Estimated by a model fitted to DFT

When the complex formed by a carbon interstitial defect and a lithium-for-zinc substitution (C(i)–Li(Zn)) in wurtzite zinc oxide is calculated with ML-estimated HSE06, the binding energy (> 0 is attractive) for Li(Zn) (q = -1) + C(i) (q = +2) → (Li(Zn)–C(i)) (q = +1) is 1.97 eV.

We ran ML-HSE06 on Sc on Hf's site next to interstitial Co in monoclinic HfO2 (P21/c) and found that its binding energy (> 0 is attractive) for Sc(Hf) (q = -1) + Co(i) (q = -1) → (Sc(Hf)–Co(i)) (q = -2) is 0.09 eV.

We ran ML-HSE06 on interstitial Cr next to interstitial Mn in diamond cubic Si (Fd-3m) (remark: shallow levels aren't counted) and found that its E(+2/+1) - E_VBM is 0.37 eV.

When the complex formed by a hydrogen interstitial defect and a phosphorus-for-nitrogen substitution (H(i)–P(N)) in h-boron nitride is calculated with estimated HSE06, the binding energy (> 0 is attractive) for P(N) (q = 0) + H(i) (q = -1) → (P(N)–H(i)) (q = -1) is 0.82 eV.

We ran ML-HSE06 on the complex formed by a lutetium-for-magnesium substitution and a cadmium-for-magnesium substitution (LuMg–CdMg) in magnesium oxide (Fm-3m, #225) and found that its binding energy (> 0 is attractive) for neutral pair from neutral constituents is 0.68 eV.

We ran ML-HSE06 on the complex formed by an indium-for-lanthanum substitution and a germanium-for-lanthanum substitution (InLa–GeLa) in A-type lanthanum oxide (remark: shallow levels aren't counted) and found that its E(-1/-3) - E_VBM is 4.47 eV.

We ran ML-predicted HSE06 on Mn on Al's site next to interstitial N in wurtzite AlN (P63mc) and found that its binding energy (> 0 is attractive) for EF at the CBM is -0.81 eV.

We ran ML-r2SCAN on interstitial magnesium (Mg(i)) diffusion in tetragonal zirconia (P4_2/nmc, #137) (q = +2) and found that its migration barrier is 2.06 eV.